Estimates, from a fitted model

For each compound: ML-estimated room-temperature thermal conductivity [W/mK]; ML-estimated bulk modulus [gigapascals]
Sr4GdB3O10 1.53, 90
Cr1.97Fe0.03AgTe4 (Fd-3m) 3.49, 56
YTl3S3 0.72, 29
KLi4Sb2 1.96, 22
GaGeTe3 1.04, 35
STe 1.91, 17
Al2Co 32.0, 130
Zn5As2 5.2, 61
ZnSnP1.47As0.53 3.83, 68
Mn3Si2S (Cmmm, orthorhombic) 6.4, 120
Na2Zn8CrSb8 1.37, 46
SnHgS2 (Pnma, orthorhombic) 1.64, 28
CGe 536, 200
K7La3W6S26 0.98, 21
Eu3GaAs3 1.44, 50
CuCr1.45Sn0.55S4 1.42, 80
ErH6C3O9 1.90, 29
CaCr4Rh2O16 3.77, 62
Mn1.13Sb0.92As0.08 5.9, 39
ZrGd3Sb5 7.9, 71
NaAg2Cl3 0.438, 32
Ca6FeAs2 1.46, 37
Sb0.9As0.1 8.8, 41
Ga0.8Sb1.2Se0.3 3.62, 46